Calculated results with some random noise added

With approximate hybrid DFT (HSE06), we obtain for Te on As's site next to Te on As's site in zinc-blende AlAs [F-43m] an E_b ((Te_As–Te_As)^{••} formed from Te_As^{•} + Te_As^{•}, energy cost of separating the pair) of -1.03 eV.
Calculations on the As-Ge pair (As_Si–Ge_Si) in 4H-SiC [P6_3mc] with approximate hybrid DFT (HSE06) yield an E_b ((As_Si–Ge_Si)^{•} formed from As_Si^{•} + Ge_Si^{×}, energy cost of separating the pair) of 0.22 eV.